Estimates for ideal, clean interfaces

ML-r²SCAN+rVV10 run on cubic SrMg(100)/cubic ZnCr2O4(100) (remark: this method failed a lab check: work of separation) finished: W_sep = 3.6 J m⁻²
ML-r²SCAN+rVV10 run on monoclinic MgMoO4(010)/rhombohedral GaGeTe(0001) finished: W_sep = 0.21 J m⁻²
ML-r²SCAN+rVV10 run on rhombohedral As(0001)/monoclinic La2SiO5(010) (remark: this method failed a lab check: work of separation) finished: W_sep = 0.38 J m⁻²
ML-r²SCAN+rVV10 run on Pnma Sb2Se3(100) on I-42d CdSnAs2(100) finished: W_sep = 0.45 J m⁻²